Surrogate-model predictions

Within surrogate HSE06, a single Li atom replacing Mg and the N-on-O substitution side by side in rock-salt MgO (remark: shallow levels aren't counted) is found to have a E_C − ε(-1/-2) of 3.25 eV.

A complex of a missing silicon atom and an extra, interstitial copper atom in alpha-quartz SiO2 was studied in ML-predicted HSE06 (remark: shallow levels aren't counted), where its +1/0 thermodynamic level below the CBM equals 5.21 eV.